Rough figures, taken from calculations and perturbed at random.

Estimated W_sep for Bi(0001) bonded to V-terminated V₂AlC(0001) (approximate r2SCAN+rVV10): 1.6 J m⁻².
The short answer is that the approximate HSE06 hybrid DFT energy of segregation to the interface from within GaAs for the Mg-on-Ga or Mg-on-In substitutional defect at the interface of In₀.₂₅Ga₀.₇₅As on (001) GaAs (areal density 1.56 × 10¹⁴ cm⁻²) is -0.3 eV.
For the segregation energy E_seg from the bulk for As for Si in plane 2 (site 3, with 2 Ti, 1 Ge and 3 Si as neighbours) at a contact of amorphous Ti0.62(Si,Ge)0.38 on Si0.5Ge0.5, sample 4, the approximate HSE06 + SOC value is about -0.31 eV.
Question: For interstitial Hf (Hfᵢ) diffusion in zinc-blende AlAs (F-43m, No. 216, q=+1, unpaired electrons: 3) (remark: If the spin changes on the way, to 1 unpaired electrons, the barrier in r2SCAN could be as low as 1.39 eV), what is the 3D migration energy barrier Em in approximate HSE06 hybrid DFT? Answer: 2.12 eV.
In the approximate r2SCAN meta-GGA description of Cu as an interstitial at the interface of Ge on Si(001) (1.69×10¹⁴ per cm²) (remark: another sort of site lies lower), the energy of the interstitial configuration in the interior of silicon, measured from the primary interface site is about -0.01 eV.
